Machine-learning estimates, not calculations

4H-silicon carbide, B_C-Ni_i by estimated HSE (remark: shallow levels aren't counted) -> transition level ε(0/−) measured from the VBM 1.87 eV
germanium, Cr_i-O_i by surrogate HSE -> complex binding energy for (Cr_i-O_i)^• from Cr_i^• + O_i^× (positive if bound) 0.55 eV